rhombohedral Zn₂SSe [R3m, No. 160], Se_Zn defect, in the growth that favours it most by ML-r2SCAN+rVV10 with HSE06 band edges (remark: further charges may be stable) -> defect formation energy ΔHD,q (q = +2, EF = EV) 1.21 eV
monoclinic K₄MgP₁₄ [C2/c, No. 15], V_K defect, in the growth that favours it most by ML-r2SCAN with HSE06 band edges (remark: further charges may be stable) -> defect formation energy ΔHD,q (q = +2, EF = EV) 1.12 eV
monoclinic BaMgGe₂O₆ [C2/c, No. 15], Rh_Mg defect, in the growth that favours it most by ML-r2SCAN with HSE06 band edges (remark: further charges may be stable) -> defect formation energy ΔHD,q (q = +2, EF = EV) -3.19 eV
monoclinic BiInTeS₂ [P2₁/m, No. 11], Pb_Bi defect, in the growth that favours it most by ML-r2SCAN+rVV10 with HSE06 band edges (remark: further charges may be stable) -> defect formation energy ΔHD,q (q = +2, EF = EV) 0.30 eV